These calculated values have been blurred a little, so none is exact.

Here the conduction band offset (InGa<sub>3</sub>N<sub>4</sub> relative to OsP<sub>2</sub>) for monoclinic InGa<sub>3</sub>N<sub>4</sub>(010) [wurtzite (11-20)] grown on orthorhombic osmium diphosphide (001) is given by approximate r2SCAN+rVV10 with HSE06 band edges as about -0.60 eV.
Using approximate HSE06, we find that the (+/0) defect level below the bottom of the conduction band for an Y<sub>Al</sub> center in AlN is about 4.9 eV.
If approximate r²SCAN is used for the largely disordered W<sub>3</sub>La–a-ZrO<sub>2</sub> interface (remark: a learned potential made the glass), the resulting W<sub>sep</sub> (unrelaxed) is about 4.1 J/m^2.
As for sample 2 of the junction between Si<sub>0.5</sub>Ge<sub>0.5</sub> and amorphous Ti<sub>0.33</sub>(Si,Ge)0.67 with As in place of Ge (atomic layer 1, site 4, first coordination shell: 2 Ti, 2 Ge, 1 Si), the segregation energy ΔE<sub>seg</sub> vs. bulk with approximate HSE06 with spin–orbit coupling comes out at -1.14 eV.
Applied to In in place of Al or Ga at the interface of Al0.25Ga0.75N on GaN(0001) (2.85×10¹⁴ per cm²), approximate HSE06 gives the change in band lineup (Al<sub>0.25</sub>Ga<sub>0.75</sub>N minus GaN) as -0.09 eV.
With the approximate r2SCAN+rVV10 functional, the interfacial work of separation for rhombohedral Pt<sub>3</sub>Te<sub>4</sub>(0001)/cubic LuRh<sub>2</sub>(111) works out to about 2.39 J/m^2.
Approximate HSE06 metastable (2+/+) defect level above the top of the valence band for the V<sub>O</sub>-Ti<sub>In</sub> associate in bixbyite In<sub>2</sub>O<sub>3</sub> (Ia-3, no. 206): 2.31 eV.
In this work, the segregation energy ΔE<sub>seg</sub> vs. bulk for interstitial B in an amorphous Pt<sub>0.50</sub>Si<sub>0.50</sub> contact film on Si (site 1, coordinated to 2 Pt, sample 3) at the approximate r2SCAN (VASP, relaxed) level is 0.31 eV.
Question: For cubic ScPt(111)/rhombohedral alumina(0001) (remark: this method failed a lab check: work of separation), what is the interfacial work of separation in approximate r2SCAN+rVV10? Answer: about 3.5 J/m^2.
The approximate PBE0 result for the (+/0) defect level above the top of the valence band of the V<sub>N</sub>-B<sub>Al</sub> associate in AlN (remark: B_Al–v_N can rearrange into a lower defect) is about 5.0 eV.
Evaluating the electron injection barrier shift for Ga for Si in plane 3 (site 1, with 3 Ge and 1 Si as neighbours) at a contact of amorphous Ti0.50(Si,Ge)0.50 on Si0.5Ge0.5, sample 17 with approximate r2SCAN (VASP, relaxed) gives about 0.62 eV.
When P substituting for As at the In<sub>0.25</sub>Ga<sub>0.75</sub>As/GaAs(001) heterointerface (0.78×10¹⁴ atoms/cm²) is treated with approximate r²SCAN, the dopant energy at the interface relative to that in bulk GaAs is about 0.0 eV.
The table lists the approximate r2SCAN with hybrid band edges valence band offset (Si relative to Si<sub>1</sub>O<sub>1.22</sub>N<sub>0.52</sub>) for amorphous Si1O1.22N0.52 on Si (remark: a learned potential made the glass; this method failed its lab check) as 3.05 eV.
Turning to substitutional N on Ge or Si sites at the Ge/Si<sub>0.25</sub>Ge<sub>0.75</sub>(001) interface (1.59×10¹⁴ atoms/cm²) (remark: another sort of site lies lower; the alloy is an ordered stand-in), the approximate HSE06 interfacial segregation energy (Ge bulk reference) amounts to -0.2 eV.
This section concerns a Sn<sub>Zn</sub> center in ZnO, whose (2+/+) defect level above the top of the valence band in approximate PBE0 is 2.79 eV.
